Surrogate-model predictions (not calculations)

ML-r²SCAN gives BaNiRhGe2 (#119) a plasma frequency of 3.87 eV.
ML-r²SCAN gives Cu2AuGa (#123) a plasma frequency of 8.27 eV.
ML-r²SCAN predicts that Ni2Pd2Ga3Ta (#8) has a plasma frequency of 3.84 eV.
ML-r²SCAN gives Eu2TaF6 (#136) a plasma frequency of 0.65 eV.
ML-r²SCAN gives Ca2AgAl3Ge4 (#115) a plasma frequency of 5.12 eV.
ML-r²SCAN predicts that GaMg5Ir6 (C2/m) has a plasma frequency of 6.84 eV.
ML-r²SCAN gives Sr2MnAl12Zn6 (#71) a plasma frequency of 3.75 eV.
ML-r²SCAN predicts that YNb6Sn4 (#166) has a plasma frequency of 2.68 eV.